# Output of a DFT surrogate for known or invented materials

* Pt₁₆Pb₁₅BaO₄₈ in #44: ML-HSE formation enthalpy -0.88 eV atom⁻¹
* Ag₃Co₂Ga₁₀Al₂₀Sc₅ in #123: ML-r²SCAN plasma energy 3.41 eV
* a-S₆₈Si₃₂: ML-r2SCAN+D3 (remark: a learned potential made the glass) E_form -0.62 eV atom⁻¹
* a-Zr₀.₈₅Bi₀.₁₅O₁.₉₂₅: ML-r2SCAN+rVV10 (remark: a learned potential made the glass) mass density ρm 6.05 g/cm^3
* crystalline PtZn gate on a-Al₂O₃, with 4.5 O/nm² at the interface: ML-r²SCAN (remark: a learned potential made the glass) unrelaxed work of adhesion 2.67 J m⁻²
* Eu₇YB₉Rh₂₃ (100) in #25: ML-r2SCAN+rVV10 E_surf 2.14 J m⁻²
* Cs₂SiTe₃ in #12: ML-r²SCAN predicted band gap 1.51 eV
* NiBa₃O₄ in #148: ML-r²SCAN static relative permittivity 23.6
* HgTiO3 in R-3, Ti on Hg's site, in the growth that favours it most: ML-r2SCAN with HSE06 band edges (remark: further charges may be stable) defect formation energy at mid-gap -0.09 eV
* Na7Sr8Mg9 in R-3m: ML-r2SCAN, quasi-harmonic to first order direction-averaged linear expansion coefficient αL(300 K) computed with the r2SCAN functional 27.2 ppm/K
* MgSrFr₂Sb₂ in #12: ML-r²SCAN rigidity modulus 7.8 GPa
* bcc Mo, dilute solid solution of antimony: ML-r²SCAN solution energy relative to the elemental solute 0.73 eV